ML estimates for known or invented materials (not first-principles results).

compound  symmetry  system  method  remark  result
C2/c SrAl4O7(001) on Fd-3m YRh2(110)  -  -  ML-r²SCAN+rVV10  this method failed a lab check  work of separation per unit area 2.36 J/m²
YRhZn2  Cmcm  (001) surface  ML-r2SCAN  -  work function 3.96 eV